Within ML-DFT-r2SCAN, Pb$_{3}$Sn/a-Al$_{2}$O$_{3}$ (remark: a learned potential made the glass; this method failed a lab check) is found to have an eWF of 4.14 eV.
Within ML-DFT-r2SCAN, largely disordered MoTl on amorphous Al2O3 (remark: a learned potential made the glass; this method failed a lab check) is found to have an eWF of 3.96 eV.
Nb$_{3}$Cd/a-SiO$_{2}$ was studied in ML-DFT-r2SCAN (remark: a learned potential made the glass; this method failed a lab check), where its eWF equals 3.84 eV.
Within ML-DFT-r2SCAN, GaNb/a-ZrO$_{2}$ (remark: a learned potential made the glass; this method failed a lab check) is found to have an eWF of 4.08 eV.